# Approximate values from a learned model (not simulated directly)

At the ML-r2SCAN+rVV10 level, F6KNaTi [No. 33] (T = 300 K) shows an isotopically pure lattice thermal conductivity of 0.91 W/(m K).

According to an ML model of a dielectric-dependent hybrid with spin–orbit coupling, NaSbO3/YAl0.25In0.75O3 on Bi0.5Y0.5LuO3(001) (remark: this method failed a lab check) has a hole barrier from the first layer into the second of -0.48 eV.

At the ML-DFT (r2SCAN) level, HO12P4Sm [No. 2] shows a mean electron effective mass of 0.56 m_e.

According to ML-DFT (r2SCAN), the a-SiO2/a-HfO2 heterostructure with a ternary oxide interlayer of 50 cation% Be and 50 cation% W (remark: a learned potential made the glass; this method failed a lab check; the HfO2 is largely crystalline) has a threshold shift of 0.010 V.